Within ML-DFT (r2SCAN), Sn₅Ca₄Ba₆ in #5 is found to have an electronic part of the relative permittivity (εel) of 15.8. TbFe8Co4 in I4/mmm was studied in ML-DFT (r2SCAN), where its Drude plasma energy ħΩ_p equals 4.07 eV. an IrSi/ZnSe(110) stack was studied in ML-DFT (r2SCAN), where its interfacial energy γ equals 1.71 J/m2. a Co(0001)/SnO2-terminated BaSnO₃(001) (cubic perovskite type) stack was studied in ML-r2SCAN+rVV10 with HSE06 band edges, where its n-SBH equals -0.12 eV. Within ML-PBEsol+U, PbMg₃C₄O₁₂ in #155 is found to have a static k value of 11.4. Within ML-DFT (r2SCAN), amorphous Al58Si42 oxynitride with 32% N (remark: a learned potential made the glass) is found to have a static dielectric constant of 7.9. Within ML-r2SCAN+rVV10 with HSE06 band edges, Mg on Ca's site in Ca2Bi2Se5 in P-3m1 (remark: further charges may be stable) is found to have a charge-state transition level (0/+) referenced to the VBM of 0.01 eV. Within ML-r2SCAN+rVV10, trigonal Si₃N₄(101̄0) on top of LaCd(100), fit 2 (remark: this method failed a lab check) is found to have a work of separation W_sep of 3.47 J/m2.